Surrogate-model predictions for known or invented materials (not simulated directly)

ML-r2SCANh predicts that Pr2SiO5 (C2/c) (remark: without LO-TO splitting) has a maximum zone-center phonon frequency (no LO-TO splitting) of 980 cm-1.